Machine-learning estimates, not calculations

formula & functional & remark & work of separation W_sep [J/m²] \\
\hline
P-3m1 TiSe2(0001) on Pm-3m ScPt3(111) & surrogate r2SCAN+rVV10 & - & 1.49 \\
Cu(111)/β-YF3-structured YF3(111) & surrogate r2SCAN+rVV10 & this method failed a lab check: a work of adhesion's change between two substrates & 0.53 \\
trigonal GeO2(10-10) on top of rhombohedral Bi2Te2Se(0001) & surrogate r2SCAN+rVV10 & - & 0.62 \\
rhombohedral Bi(01-12) on top of cubic CoSi2(110) & surrogate r2SCAN+rVV10 & - & 1.35 \\
cubic PmPo(100) on top of cubic YIr2(111) & surrogate r2SCAN+rVV10 & - & 2.19 \\
Pm-3m VRh3(100) on Cmcm ScGe(111) & surrogate r2SCAN+rVV10 & - & 3.86 \\
P4/nmm LaSF(101) on Fddd Sc2Te3(001) & surrogate r2SCAN+rVV10 & - & 0.67 \\
CoAl(110) on CaF2(110) (fluorite structure) & surrogate r2SCAN+rVV10 & this method failed a lab check: a work of adhesion's change between two substrates & 0.58 \\